MgF₂(100) (P4₂/mnm) on top of Ba₃W₂O₉(112̄0) (R3̄c) / ML-r2SCAN+rVV10 (remark: this method failed a lab check) / interfacial work of separation 0.5 J/m2
ReBa₂RbN₄ (space group P2₁) / ML-DFT-r2SCAN / predicted energy band gap 2.5 eV
In₃P₆N₁₃ (space group R3m) / ML-DFT-HSE06 / predicted energy band gap 3.6 eV
amorphous Si0.8Sb0.2O1.8N0.2 on GaN / ML-r2SCAN with hybrid band edges (remark: a learned potential made the glass; this method failed a lab check) / conduction-band edge of Si₀.₈Sb₀.₂O₁.₈N₀.₂ above that of GaN 2.5 eV
ZnTi₆Se₂ (space group P6̄2m), (101̄0)-oriented surface / ML-DFT-r2SCAN / workfunction 3.7 eV
Al₃Cu₉Ge (space group P4̄2m), (102)-oriented surface / ML-DFT-r2SCAN / γ_surf 1.4 J/m2
ZnCN₂ (space group R3̄m), C_N + N_C antisite pair, charge: 0 / ML-DFT-r2SCAN / formation energy of a close antisite pair 2.4 eV
Mg(101̄0)/1L-WSSe (Se side down) junction / ML-r2SCAN+rVV10 with HSE06 band edges (remark: this method failed a lab check) / n-type Schottky barrier height 0.6 eV
LaRhZn4 (space group F-43m) / ML-DFT-HSE06 / electronic part of the relative permittivity (ε_el) 26
crystalline NbAlN₂ gate electrode on a-HfO₂, with 2 O/nm² at the interface / ML-DFT-r2SCAN (remark: a learned potential made the glass) / unrelaxed work of adhesion 4.1 J/m2
RhIn2 (space group Fm-3m) / ML-r2SCAN+D3 / predicted energy band gap 0.0 eV
NiV on amorphous ZrO2 / ML-DFT-r2SCAN (remark: a learned potential made the glass) / unrelaxed work of adhesion 3.0 J/m2